Within ML-r2SCAN+rVV10, the (001) surface plane of Br4 Co1 Cs2 [Pnma] is found to have an ionisation energy of 5.51 eV.
amorphous Zn24As33Te43 was studied in ML-DFT-r2SCAN (remark: a learned potential made the glass), where its static dielectric constant equals 19.2.